Values estimated by a neural network for known or invented materials (not calculations)

ML-r2SCAN with HSE06 band edges run on YSn3/c-BN(110) Schottky contact (remark: this method failed a lab check) finished: electron barrier = 2.32 eV
ML-r2SCAN with HSE06 band edges run on TaAl3/ZnO(0001) Schottky contact (remark: this method failed a lab check) finished: electron barrier = -0.64 eV
ML-r2SCAN with HSE06 band edges run on Sc2Pt on α-Ga2O3(0001) (remark: this method failed a lab check) finished: electron barrier = -0.06 eV
ML-r2SCAN with HSE06 band edges run on ErAs/β-Ga2O3(100) Schottky contact (remark: this method failed a lab check; 4f levels left out) finished: electron barrier = 0.30 eV
ML-r2SCAN with HSE06 band edges run on Nb3Ge/GaP(001) Schottky contact (remark: this method failed a lab check) finished: electron barrier = 1.11 eV
ML-r2SCAN with HSE06 band edges run on Zr3Cu4Si2/6H-SiC(000-1) Schottky contact (remark: this method failed a lab check) finished: electron barrier = 0.65 eV
ML-r2SCAN with HSE06 band edges run on NiBi2/α-Ga2O3(0001) Schottky contact (remark: this method failed a lab check) finished: electron barrier = 1.46 eV
ML-r2SCAN with HSE06 band edges run on Nb5Si3/ZnTe(001) Schottky contact (remark: this method failed a lab check) finished: electron barrier = 1.36 eV
ML-r2SCAN with HSE06 band edges run on Ti2Ga on H-terminated diamond(001) (remark: this method failed a lab check) finished: electron barrier = 4.91 eV
ML-r2SCAN with HSE06 band edges run on ErS/c-BN(001) Schottky contact (remark: this method failed a lab check; 4f levels left out) finished: electron barrier = 3.30 eV
ML-r2SCAN with HSE06 band edges run on TiPt3/3C-SiC(001) Schottky contact (remark: this method failed a lab check) finished: electron barrier = 0.70 eV
ML-r2SCAN with HSE06 band edges run on BeCu/3C-SiC(110) Schottky contact (remark: this method failed a lab check) finished: electron barrier = 0.64 eV
ML-r2SCAN with HSE06 band edges run on Au3In on AlAs(001) (remark: this method failed a lab check) finished: electron barrier = 1.12 eV
ML-r2SCAN with HSE06 band edges run on MoNi4/3C-SiC(001) Schottky contact (remark: this method failed a lab check) finished: electron barrier = 0.69 eV
ML-r2SCAN with HSE06 band edges run on ScCu2Ga/AlGaN2(0001) Schottky contact (remark: this method failed a lab check) finished: electron barrier = 1.70 eV
ML-r2SCAN with HSE06 band edges run on Er5Ga3/H-terminated diamond(001) Schottky contact (remark: this method failed a lab check; 4f levels left out) finished: electron barrier = 3.74 eV
ML-r2SCAN with HSE06 band edges run on NbIr3 on β-Ga2O3(001) (remark: this method failed a lab check) finished: electron barrier = 0.60 eV
ML-r2SCAN with HSE06 band edges run on PdCu on 4H-SiC(0001) (remark: this method failed a lab check) finished: electron barrier = 1.57 eV
ML-r2SCAN with HSE06 band edges run on Be/β-Ga2O3(100) Schottky contact (remark: this method failed a lab check) finished: electron barrier = -0.15 eV
ML-r2SCAN with HSE06 band edges run on LaRh3 on diamond(111) (remark: this method failed a lab check) finished: electron barrier = 4.02 eV
ML-r2SCAN with HSE06 band edges run on Ti2Ga3/6H-SiC(0001) Schottky contact (remark: this method failed a lab check) finished: electron barrier = 0.73 eV
ML-r2SCAN with HSE06 band edges run on YSb/ZnSe(110) Schottky contact (remark: this method failed a lab check) finished: electron barrier = 0.66 eV
ML-r2SCAN with HSE06 band edges run on ScRu on GaN(0001) (remark: this method failed a lab check) finished: electron barrier = 0.97 eV
ML-r2SCAN with HSE06 band edges run on TaPt3/GaAs(001) Schottky contact (remark: this method failed a lab check) finished: electron barrier = 0.65 eV
ML-r2SCAN with HSE06 band edges run on YB12/Si(001) Schottky contact (remark: this method failed a lab check) finished: electron barrier = 0.39 eV
ML-r2SCAN with HSE06 band edges run on LaZn4/Ge(001) Schottky contact (remark: this method failed a lab check) finished: electron barrier = 0.38 eV
ML-r2SCAN with HSE06 band edges run on PdTe2 on AlAs(001) (remark: this method failed a lab check) finished: electron barrier = 1.00 eV
ML-r2SCAN with HSE06 band edges run on TiAl2/AlGaN2(000-1) Schottky contact (remark: this method failed a lab check) finished: electron barrier = 1.28 eV
ML-r2SCAN with HSE06 band edges run on RhGa/Si(110) Schottky contact (remark: this method failed a lab check) finished: electron barrier = 0.62 eV
ML-r2SCAN with HSE06 band edges run on Lu5Si3/AlGaAs2(001) Schottky contact (remark: this method failed a lab check) finished: electron barrier = 0.56 eV
ML-r2SCAN with HSE06 band edges run on HfH2/diamond(111) Schottky contact (remark: this method failed a lab check) finished: electron barrier = 4.37 eV
ML-r2SCAN with HSE06 band edges run on CuGa2/Ga2AsP(001) Schottky contact (remark: this method failed a lab check) finished: electron barrier = 1.21 eV